Learned estimates of DFT results for real and hypothetical materials:

| compound | space group | system | method | remark | result |
|---|---|---|---|---|---|
| Co7W | Fm-3m, no. 225 | (111)-oriented surface | ML-RPBE | - | E_ad of O using RPBE -0.7 eV |
| AlZn2Pt2AgZr3 | Amm2, no. 38 | - | ML-DFT (r2SCAN) | - | modulus of rigidity (G) 56 GPa |
| Li2Ti3Ge2N6O6 | P-1 | - | ML-r²SCAN+U | - | estimated energy band gap 1.4 eV |
| lithium bismuthate | Pnna, no. 52 | - | ML-r²SCAN+rVV10 | - | E_form -1.4 eV/atom |
| MnVB4 | P6/mmm, no. 191 | - | ML-DFT (r2SCAN) | - | bare plasma frequency ω_pl 4.0 eV |
| cubic GaSb(110)/orthorhombic Sr3As4(110) heterojunction | - | - | ML-r²SCAN+rVV10 with HSE06 band edges | - | VBO (GaSb relative to Sr3As4) 0.5 eV |
| MnScB2O6 | P2_1, no. 4 | for T = 300 K | ML-r²SCAN+U | - | isotopically pure lattice thermal conductivity 8 W/(m·K) |
| C4H12B10O4 | P-1, no. 2 | - | ML-DFT (r2SCAN) | without LO-TO splitting | highest Γ-point phonon frequency 3172 cm-1 |